Estimates for ideal, clean interfaces

When Fmmm Cs2P3(111) on Cmcm KCuO2(010) is calculated with ML-estimated r2SCAN+rVV10, the work of separation is 0.47 J/m².